# A fitted model's guesses for real and hypothetical materials

ML-r2SCAN run on NbPdZn (space group No. 63) finished: E_f = -0.3 eV atom⁻¹
ML-r2SCAN+rVV10 run on BaLaPd2 (space group No. 59) finished: E_f = -0.7 eV atom⁻¹
ML-r2SCAN+U+rVV10 run on Na2MgI2Br2 (space group No. 65) finished: E_f = -1.5 eV atom⁻¹
ML-r2SCAN+U run on Tl2Cr3O12 (space group No. 148) finished: E_f = -1.4 eV atom⁻¹